Machine-learning estimates, not calculations

| Compound | Theory | Remark | Ideal work of separation [J m-2] |
|---|---|---|---|
| Fm-3m Rb2TeCl6(111) on Fm-3m ZrO2(111) | ML-estimated r2SCAN+rVV10 | - | 0.38 |
| Pm-3m ThRh3(111) on Imma BaAg2(011) | ML-estimated r2SCAN+rVV10 | - | 1.96 |
| film of D022 NbGa₃ (101) on hexagonal pentatitanium trisilicide (0001) | ML-estimated r2SCAN+rVV10 | - | 3.35 |
| film of rhombohedral lanthanum aluminate (101̄4) on orthorhombic platinum dioxide (100) | ML-estimated r2SCAN+rVV10 | - | 3.03 |
| film of trigonal zirconium disulfide (0001) on monoclinic PbTi₃O₇ (001) | ML-estimated r2SCAN+rVV10 | - | 0.43 |
| film of tetragonal Mn₂Au (001) on hexagonal cadmium sulfide (101̄0) | ML-estimated r2SCAN+rVV10 | this method failed a lab check: work of separation | 1.42 |
| I4/mcm Ta5Ge3(110) on P4/nmm CuMnAs(100) | ML-estimated r2SCAN+rVV10 | - | 3.08 |
| film of orthorhombic YGe₃ (010) on FeB-type zirconium monogermanide (110) | ML-estimated r2SCAN+rVV10 | - | 2.37 |
| film of tetragonal iron platinum (101) on orthorhombic ditungsten carbide (010) | ML-estimated r2SCAN+rVV10 | - | 4.37 |
| film of CsCl-type NdCd (110) on rock-salt indium monotelluride (110) | ML-estimated r2SCAN+rVV10 | - | 1.55 |
| palladium (111) coating on Hf-ended aluminium diboride-structured hafnium diboride (0001) | ML-estimated r2SCAN+rVV10 | this method has passed no lab check, and failed one on pairs that react | 5.7 |
| film of bcc niobium (100) on L12 NbRh₃ (100) | ML-estimated r2SCAN+rVV10 | - | 4.78 |
| film of rhombohedral LiPb (101̄1) on cubic aluminum phosphide (110) | ML-estimated r2SCAN+rVV10 | this method failed a lab check: work of separation | 0.94 |
| film of A15 Nb₃Te (111) on rhombohedral antimony telluride (0001) | ML-estimated r2SCAN+rVV10 | this method failed a lab check: work of separation | 2.29 |
| Fddd TiSi2(111) on I41md NbP(001) | ML-estimated r2SCAN+rVV10 | - | 3.68 |
| titanium nitride (001) coating on cubic perovskite-structured strontium molybdate(IV) (110) | ML-estimated r2SCAN+rVV10 | this method has passed no lab check, and failed one on pairs that react | 1.3 |
| film of rhombohedral copper indium oxide (011̄2) on cubic ScAuSn (110) | ML-estimated r2SCAN+rVV10 | - | 1.51 |
| R-3m PdCoO2(0001) on Fm-3m AcH2(110) | ML-estimated r2SCAN+rVV10 | - | 3.93 |
| P63/mcm Ti5Si3(10-11) on P4/mmm FePt(100) | ML-estimated r2SCAN+rVV10 | - | 4.69 |
| I41md TaP(101) on Pnma Sr2Sn(001) | ML-estimated r2SCAN+rVV10 | this method failed a lab check: work of separation | 1.78 |
| Cmcm Sr3Sn2O7(100) on F-43m InP(100) | ML-estimated r2SCAN+rVV10 | - | 1.03 |
| film of L12 NbRh₃ (111) on cubic HfW₂ (111) | ML-estimated r2SCAN+rVV10 | - | 5.65 |
| film of B₂₇-TiB (001) on β-BaB₂O₄ (112̄0) | ML-estimated r2SCAN+rVV10 | this method failed a lab check: work of separation | 1.59 |
| film of CaFe2O4-type strontium yttrium oxide (001) on orthorhombic SrGd₂O₄ (001) | ML-estimated r2SCAN+rVV10 | - | 2.18 |